# Surrogate-model predictions for known or invented materials

According to ML-r2SCAN, rhombohedral Co4 Ge5 Nb6 (R3m) has a G of 99 GPa.